Estimates, from a fitted model

# ML-estimated band gap [electron-volts]; ML-estimated melting point T_m [K]; ML-estimated total thermal conductivity [W m⁻¹ K⁻¹]
MnZn(WN₂)₂: 1.06 1897 12.8
Sn₀.₇₁In₀.₂₉O₂: 3.52 2022 30.8
Na₀.₃K₀.₇Co₂S₂: 0.52 1197 1.95
La₀.₈Ce₀.₂Cd₃P₃: 0.71 1329 2.14
Li2ZnCd2GeS6: 3.10 1228 2.22
CaZn₂InSb₂P: 0.45 1099 1.67
CoSi₂.₂₅Ge₀.₇₅P₃: 1.34 1354 7.3
Ca₂BaCu₂(SO)₂: 2.84 1553 1.69
Al₁.₉₆In₀.₀₄P: 1.40 1309 21.7
Li₀.₉₅Ag₀.₀₅VO₃: 2.48 910 2.51
In₀.₂₅Al₀.₇₅N: 3.98 2280 20.1
CaGeCO₅: 5.74 1316 2.84
Cs1.9ScRb0.1NaCl6: 5.61 1010 0.87
NaTc0.95Ir0.05O4: 2.43 733 2.27
RbInSi₃O₈ (P1̄, No. 2): 5.49 1643 2.21
Sn0.3Ca0.7Se: 1.86 1540 1.22